A fitted model's guesses for possibly hypothetical materials.

Q: What does ML-r2SCAN+rVV10 give for C14H10CdN12S2 (C2/c)?
A: The bulk modulus B$_{0}$ is 16.3 GPa.

Q: What does ML-r2SCAN give for silver calcium indium sulfide (AgCa$_{2}$InS$_{4}$) (Pmn2$_{1}$, #31)?
A: The bulk modulus B$_{0}$ is 47.4 GPa.

Q: What does ML-PBEsol give for C$_{9}$CaSi$_{3}$Th$_{9}$Y$_{3}$ (P$\bar{3}$m1, #164)?
A: The bulk modulus B$_{0}$ is 99 GPa.

Q: What does ML-r2SCAN give for Y7Sc8CaN16 (P-1)?
A: The bulk modulus B$_{0}$ is 178 GPa.